# Output of a DFT surrogate for possibly hypothetical materials (not calculations)

orthorhombic perovskite SrNbO3(010) covered by cubic ZnS(111)A by ML-r2SCAN+rVV10 (remark: this method failed a lab check) -> W_sep 1.54 J/m^2
K3LaY2Te6 [#12] by ML-r2SCAN+rVV10 -> ΔHf -1.69 eV atom⁻¹
LaGe/GaN(0001) interface by ML-r2SCAN with HSE06 band edges (remark: this method failed a lab check) -> n-type SBH 0.58 eV
YSc3O6 [P21/m], N on O's site by an ML model of the study of a defect (r2SCAN, against HSE06's band edges) (remark: further charges may be stable) -> defect formation energy E_f (EF at midgap, most favorable chemical potentials) 1.77 eV
Co host with Mn solute at T = 900 K by ML-r²SCAN -> free energy change per solute atom on segregation from the bulk to grain boundaries -0.25 eV
Na2Ca3La3Si10 [P4mm] by ML-r²SCAN -> ρ(300 K) 76 uOhm cm
HgZn7(O2)8 [#148] by ML-r²SCAN -> hole effective mass 2.03 m₀
Ba4In2Te2Se5 [#127], La-for-Ba substitution, growth conditions giving the lowest defect formation energy by ML-r2SCAN+rVV10 with HSE06 band edges (remark: further charges may be stable) -> defect formation energy at mid-gap 0.27 eV
β-(Al0.75In0.25)2O3/β-Al0.5In0.25Ga1.25O3 interface, (−201) orientation, at the in-plane lattice constant of β-Al0.25Ga1.75O3 by an ML model of a dielectric-dependent hybrid with spin–orbit coupling (remark: this method failed a lab check) -> VBM of β-Al1.5In0.5O3 relative to β-Al0.5In0.25Ga1.25O3 -0.20 eV
BaZnGa2As [#194] by ML-r²SCAN -> G 29.6 GPa
(H3O)FeHf2O8·2H2O [#1] by ML-r2SCAN+U+rVV10 -> predicted VBM–CBM gap 2.50 eV
SnCrO4 [#1] by ML-r2SCAN, averaged at 300 K, over all directions -> average effective mass of holes 3.4 m₀
BaScBi11O8(01-12) surface [#146] by ML-r²SCAN -> vacuum work function 3.68 eV
amorphous indium silicon tungsten oxide (Si/(In+Si+W) = 0.36, W/(In+Si+W) = 0.24) by ML-r2SCAN with HSE06's shift (remark: a learned potential made the glass; this method failed a lab check) -> predicted optical band gap (Tauc) 4.27 eV
TiIr2O7 [#52] by ML-r2SCAN+rVV10 -> predicted VBM–CBM gap 0.00 eV
HfSrZn [P-62m], (20-21) surface by ML-BEEF-vdW, on RPBE's structures -> E_ads(S) from BEEF-vdW -3.40 eV
AcTlTeO6 [#163] by ML-r²SCAN -> me* 0.45 m₀
Y0.5Bi0.5ScO3/SrSnO3 interface, (001) orientation, at the in-plane lattice constant of PbSnO3 by an ML model of a dielectric-dependent hybrid with spin–orbit coupling (remark: this method failed a lab check) -> CBM of SrSnO3 relative to Y0.5Bi0.5ScO3 -1.35 eV
LiMnAu2 [#123] by ML-r²SCAN -> G 31.9 GPa
AlGaSb (Al fraction 0.375)/AlAsSb (Sb fraction 0.625) interface, (001) orientation, at the in-plane lattice constant of GaSb by ML-HSE06 with spin–orbit coupling (remark: this method failed a lab check) -> CBM of AlAs0.375Sb0.625 relative to Al0.375Ga0.625Sb -0.14 eV
C2HAg2BrN2O2 [#14] by ML-r2SCAN+rVV10 -> ΔHf -0.26 eV atom⁻¹
amorphous Al45Mg24Ge19Ti12 oxide by an ML model of a learned potential -> volumetric mass density 3.25 g/cc
amorphous silicon hafnium oxide (Si0.72Hf0.28O2) by ML-r2SCAN+rVV10 (remark: a learned potential made the glass) -> energy of formation from the elements -3.14 eV atom⁻¹
a-Se-In-Si (34 at.% In and 29 at.% Si, balance Se) by ML-r2SCAN+rVV10 (remark: a learned potential made the glass) -> volumetric mass density 4.82 g/cc
V2I9Ag [#123] by ML-r²SCAN -> Drude plasma energy ħΩ_p 1.46 eV
InAlAs (In fraction 0.6875)/In0.875Al0.125As0.875Sb0.125 interface, (001) orientation, at the in-plane lattice constant of In0.625Al0.375As0.4375P0.5625 by ML-HSE06 with spin–orbit coupling (remark: this method failed a lab check) -> CBM of In0.875Al0.125As0.875Sb0.125 relative to In0.6875Al0.3125As -0.26 eV
Ru3P4 [#11] by ML-r2SCAN, quasi-harmonic to first order -> average linear CTE at room temperature (r2SCAN) 6.3 ppm/K
hexagonal BN(0001) contacted by orthorhombic YGe(010) by ML-r2SCAN+rVV10 with HSE06 band edges (remark: this method failed a lab check) -> n-type SBH 0.76 eV
P63/mmc Na3As(0001) on Fm-3m MgO(100) by ML-r2SCAN+rVV10 (remark: this method failed a lab check) -> W_sep 0.37 J/m^2
Ba4FeAsPd3 [#8] by ML-r2SCAN+rVV10 -> Drude plasma energy ħΩ_p 1.35 eV
K6Na12Sb3Pt2I13 [#77] by ML-r²SCAN -> ΔHf -1.24 eV atom⁻¹
La5GdW2O15 [#31] by ML-r²SCAN -> predicted VBM–CBM gap 3.13 eV